Estimated by a model fitted to DFT

Crystal & Method & Remark & Work of separation W$_{sep}$ [J m-2] \\
\hline
Mg(0001)–NiGe(210) interface & surrogate r2SCAN+rVV10 & this method has passed no lab check, and failed one on pairs that react & 1.9 \\
fcc Cu(111)/half-Heusler YNiSb(100) interface & surrogate r2SCAN+rVV10 & this method failed a lab check: work of separation & 2.2 \\
rhombohedral As(0001)/monoclinic Ni$_3$Sn$_4$(100) interface & surrogate r2SCAN+rVV10 & - & 1.4 \\
cubic InSb(100)/trigonal MgBr$_2$(0001) interface & surrogate r2SCAN+rVV10 & - & 0.2 \\
hexagonal TaSi$_2$(0001)/cubic TiNiSn(110) interface & surrogate r2SCAN+rVV10 & this method failed a lab check: work of separation & 3.4 \\
A15 W(111)/β-MoTe$_2$(001) interface & surrogate r2SCAN+rVV10 & - & 2.4 \\
Cmcm ZrSi2(010) on F-43m ScNiSb(110) & surrogate r2SCAN+rVV10 & this method failed a lab check: work of separation & 2.4 \\
Pm-3m LaMg(100) on Pmc21 InGaN2(110) [wurtzite (10-10)] & surrogate r2SCAN+rVV10 & this method failed a lab check: work of separation & 2.5 \\
face-centered cubic Au(110)/cubic ScNiSb(110) interface & surrogate r2SCAN+rVV10 & this method failed a lab check: work of separation & 2.6 \\
tetragonal Mn$_3$Ga(001)/monoclinic As$_2$Te$_3$(001) interface & surrogate r2SCAN+rVV10 & this method failed a lab check: work of separation & 2.4 \\
orthorhombic IrSi(011)/orthorhombic Pd$_2$B(110) interface & surrogate r2SCAN+rVV10 & - & 2.6 \\
orthorhombic Pd$_3$Te$_2$(010)/monoclinic Sr$_2$Ru$_3$O$_{10}$(10-1) interface & surrogate r2SCAN+rVV10 & - & 1.2 \\